# Approximate values from a learned model for known or invented materials

With ML-r2SCAN shifted to the HSE06 gap, we obtain for Cu4CaAu2O8 (copper calcium gold oxide) (I4/mmm) a maximum theoretical PV efficiency for a 0.5-micrometer-thick absorber (direct absorption only) of 4.5 %.
With ML-r2SCAN shifted to the HSE06 gap, we obtain for Ca2SrInO6 (P21/c) a maximum theoretical PV efficiency for a 0.5-micrometer-thick absorber (direct absorption only) of 21.8 %.
Calculations on In2MgSe4 (indium magnesium selenide) (R-3m) with ML-r2SCAN shifted to the HSE06 gap+SOC yield a maximum theoretical PV efficiency for a 0.5-micrometer-thick absorber (direct absorption only) of 21.9 %.
Calculations on Zn2PtO4 (zinc platinum oxide) (P4_122) with ML-r2SCAN shifted to the HSE06 gap yield a maximum theoretical PV efficiency for a 0.5-micrometer-thick absorber (direct absorption only) of 0.6 %.
Calculations on Fr2YCuCl6 (francium yttrium copper chloride) (Fm-3m) with ML-r2SCAN+rVV10 shifted to the HSE06 gap yield a maximum theoretical PV efficiency for a 0.5-micrometer-thick absorber (direct absorption only) of 0.0 %.
With ML-r2SCAN shifted to the HSE06 gap, we obtain for In2SiO4 (Fd-3m) a maximum theoretical PV efficiency for a 0.5-micrometer-thick absorber (direct absorption only) of 4.2 %.
With ML-r2SCAN+rVV10 shifted to the HSE06 gap, we obtain for C6H15N3O7 (C2/c) a maximum theoretical PV efficiency for a 0.5-micrometer-thick absorber (direct absorption only) of 0.0 %.
With ML-r2SCAN shifted to the HSE06 gap, we obtain for ZnInS4 (zinc indium sulfide) (Pnc2) a maximum theoretical PV efficiency for a 0.5-micrometer-thick absorber (direct absorption only) of 16.1 %.
Calculations on C8H16Br4S4Sc (Cmcm) with ML-r2SCAN+rVV10 shifted to the HSE06 gap yield a maximum theoretical PV efficiency for a 0.5-micrometer-thick absorber (direct absorption only) of 2.1 %.
With ML-r2SCAN+rVV10 shifted to the HSE06 gap, we obtain for Fr2Ag2NpTe4 (francium silver neptunium telluride) (C2/m) a maximum theoretical PV efficiency for a 0.5-micrometer-thick absorber (direct absorption only) of 20.1 %.
Calculations on CsSrScF6 (cesium strontium scandium fluoride) (Imma) with ML-r2SCAN shifted to the HSE06 gap yield a maximum theoretical PV efficiency for a 0.5-micrometer-thick absorber (direct absorption only) of 0.0 %.
With ML-r2SCAN+rVV10 shifted to the HSE06 gap, we obtain for Si11H8FNO (P-1) a maximum theoretical PV efficiency for a 0.5-micrometer-thick absorber (direct absorption only) of 11.1 %.
With ML-r2SCAN+U shifted to the HSE06 gap, we obtain for UV2O6 (uranium vanadium oxide) (P-31m) a maximum theoretical PV efficiency for a 0.5-micrometer-thick absorber (direct absorption only) of 27.6 %.
Calculations on FeAs2S4 (I-4) with ML-r2SCAN shifted to the HSE06 gap yield a maximum theoretical PV efficiency for a 0.5-micrometer-thick absorber (direct absorption only) of 11.9 %.
Calculations on Li4SnHg2GeSe8 (P1) with ML-r2SCAN+rVV10 shifted to the HSE06 gap yield a maximum theoretical PV efficiency for a 0.5-micrometer-thick absorber (direct absorption only) of 19.5 %.
Calculations on Ti6Sr2O11N2 (Cm) with ML-r2SCAN shifted to the HSE06 gap yield a maximum theoretical PV efficiency for a 0.5-micrometer-thick absorber (direct absorption only) of 2.2 %.
Calculations on Cs3CeIn2S6 (C2/m) with ML-r2SCAN+rVV10 shifted to the HSE06 gap yield a maximum theoretical PV efficiency for a 0.5-micrometer-thick absorber (direct absorption only) of 4.8 %.
Calculations on Co3Nb2Mg4BO13 (Aea2) with ML-r2SCAN shifted to the HSE06 gap yield a maximum theoretical PV efficiency for a 0.5-micrometer-thick absorber (direct absorption only) of 0.8 %.
With ML-r2SCAN+rVV10 shifted to the HSE06 gap, we obtain for K2RbLuCl6 (potassium rubidium lutetium chloride) (Fm-3m) a maximum theoretical PV efficiency for a 0.5-micrometer-thick absorber (direct absorption only) of 0.0 %.
With ML-r2SCAN+rVV10 shifted to the HSE06 gap, we obtain for SrMg4Te5 (P213) a maximum theoretical PV efficiency for a 0.5-micrometer-thick absorber (direct absorption only) of 3.1 %.
With ML-r2SCAN+rVV10 shifted to the HSE06 gap, we obtain for KNaHfCl6 (P-31c) a maximum theoretical PV efficiency for a 0.5-micrometer-thick absorber (direct absorption only) of 0.0 %.
With ML-r2SCAN shifted to the HSE06 gap, we obtain for Zr2AgBaAt11 (I4_1/a) a maximum theoretical PV efficiency for a 0.5-micrometer-thick absorber (direct absorption only) of 18.3 %.
With ML-r2SCAN shifted to the HSE06 gap, we obtain for Sr2Y2TePdO9 (P-1) a maximum theoretical PV efficiency for a 0.5-micrometer-thick absorber (direct absorption only) of 1.0 %.
With ML-r2SCAN shifted to the HSE06 gap, we obtain for lithium zirconium phosphate (LiZr2(PO4)3) (R-3c) a maximum theoretical PV efficiency for a 0.5-micrometer-thick absorber (direct absorption only) of 0.1 %.